Machine-learning estimates, not calculations

When Ni₂Si (101) covered by NbAs (001) is calculated with ML-estimated r2SCAN+rVV10, the work of separation is 4.47 J/m².
We ran ML-estimated r2SCAN+rVV10 on C2/m Ta2Te3(20-1) on I4/mmm Sr4As2O(001) (remark: this method failed a lab check: work of separation) and found that its work of separation is 0.63 J/m².
When tetragonal YSi₂ (001) covered by CoSi (100) is calculated with ML-estimated r2SCAN+rVV10, the work of separation is 2.59 J/m².
When Pt (100) covered by Y₃Ge₅ (011) is calculated with ML-estimated r2SCAN+rVV10, the work of separation is 4.17 J/m².
When the Mo (110)/CdF₂ (111) interface is calculated with ML-estimated r2SCAN+rVV10 (remark: this method failed a lab check: a work of adhesion's change between two substrates), the work of separation is 1.36 J/m².
We ran ML-estimated r2SCAN+rVV10 on CuGaSe₂ (110) covered by Ba₃SnO (110) (remark: this method failed a lab check: work of separation) and found that its work of separation is 1.28 J/m².
When the Pt₃Sn (111)/B-terminated MoB₂ (0001) interface is calculated with ML-estimated r2SCAN+rVV10 (remark: this method has passed no lab check, and failed one on pairs that react), the work of separation is 2.65 J/m².
When Fm-3m Al(111) on P63/mmc PtSb(10-11) is calculated with ML-estimated r2SCAN+rVV10, the work of separation is 2.61 J/m².
We ran ML-estimated r2SCAN+rVV10 on ZrRu (110) covered by AlB2-type YSi₂ (112̄0) and found that its work of separation is 2.97 J/m².
When Fm-3m PbS(100) on P4/nmm BaHBr(001) is calculated with ML-estimated r2SCAN+rVV10, the work of separation is 0.22 J/m².
We ran ML-estimated r2SCAN+rVV10 on ZnSnF₆ (011̄2) covered by NaAlF₄ (010) and found that its work of separation is 0.36 J/m².
When Ni₃Si (111) covered by Ho (0001) is calculated with ML-estimated r2SCAN+rVV10, the work of separation is 3.65 J/m².
When InAs (100) covered by SnF₃ (100) is calculated with ML-estimated r2SCAN+rVV10, the work of separation is 0.61 J/m².
When AlF₃ (112̄0) covered by Al (111) is calculated with ML-estimated r2SCAN+rVV10 (remark: this method failed a lab check: work of separation), the work of separation is 0.27 J/m².
We ran ML-estimated r2SCAN+rVV10 on TbPO₄ (100) covered by Nb₂GaC (101̄0) (remark: this method failed a lab check: work of separation) and found that its work of separation is 0.82 J/m².
When Nb (110) covered by MoSi₂ (110) is calculated with ML-estimated r2SCAN+rVV10, the work of separation is 4.69 J/m².